Estimated by a model fitted to DFT

| Compound | Theory | Remark | Work of separation [J/m²] |
|---|---|---|---|
| cubic LuPd(111)/cubic Na$_{2}$Se(111) interface | surrogate r²SCAN+rVV10 | this method failed a lab check: work of separation | 1.1 |
| bcc Na(110)/orthorhombic BaPd(010) interface | surrogate r²SCAN+rVV10 | - | 0.5 |
| fcc Pt(110)/C49 ZrSi$_{2}$(010) interface | surrogate r²SCAN+rVV10 | - | 5.1 |
| tetragonal Ir$_{3}$Si(101)/orthorhombic InS(010) interface | surrogate r²SCAN+rVV10 | this method failed a lab check: work of separation | 2.2 |
| tetragonal Nb$_{4}$O$_{5}$(100)/tetragonal AgInS$_{2}$(110) interface | surrogate r²SCAN+rVV10 | this method failed a lab check: work of separation | 2.1 |
| P42/mnm SnO2(100) on I4/mmm Sr3Ti2O7(001) | surrogate r²SCAN+rVV10 | - | 0.8 |
| bcc Cr(110)/cubic CuI(110) interface | surrogate r²SCAN+rVV10 | this method failed a lab check: work of separation | 1.6 |
| Pt(111)/TaB(101) (CrB type) interface | surrogate r²SCAN+rVV10 | this method has passed no lab check, and failed one on pairs that react | 5.2 |
| orthorhombic ZrSi(111)/monoclinic HgCdO$_{2}$(100) interface | surrogate r²SCAN+rVV10 | this method failed a lab check: work of separation | 2.2 |
| cubic YP(100)/rock-salt InTe(100) interface | surrogate r²SCAN+rVV10 | - | 0.6 |
| orthorhombic Fe$_{3}$Al$_{2}$Si$_{4}$(010)/rhombohedral Ga$_{2}$O$_{3}$(01-12) interface | surrogate r²SCAN+rVV10 | this method failed a lab check: work of separation | 1.9 |
| Fm-3m SrS(100) on P42/mnm SnO2(100) | surrogate r²SCAN+rVV10 | - | 0.6 |
| cubic HfRu(111)/bcc Nb(111) interface | surrogate r²SCAN+rVV10 | - | 6.3 |
| Cmcm NiB(111) on I41/amd YSi2(103) | surrogate r²SCAN+rVV10 | - | 2 |
| tetragonal CuAu(110)/tetragonal TiGa$_{3}$(112) interface | surrogate r²SCAN+rVV10 | - | 2.5 |
| orthorhombic Cr$_{3}$C$_{2}$(100)/hexagonal SrAg$_{5}$(10-10) interface | surrogate r²SCAN+rVV10 | - | 2.3 |